C18H18GaSn (P-1) was studied in ML-hybrid DFT (HSE06), where its predicted lowest direct bandgap including spin-orbit interaction equals 4.06 eV.
Tl3La3ZrSe8 (#87) was studied in ML-r2SCAN+rVV10, where its predicted lowest direct bandgap including spin-orbit interaction equals 1.26 eV.
NaGa2N3 (Cmc21) was studied in ML-GW (G0W0@r2SCAN), where its predicted lowest direct bandgap including spin-orbit interaction equals 3.50 eV.
BaSrBiInO6 (#134) was studied in ML-DFT (r2SCAN), where its predicted lowest direct bandgap including spin-orbit interaction equals 0.90 eV.